Output of a DFT surrogate for known or invented materials (not simulated directly)

With ML-r²SCAN+rVV10, we obtain for CdSr2O2Cl2 in I4/mmm (at 300 K) a median mean free path of heat-carrying phonons of 12.4 nm.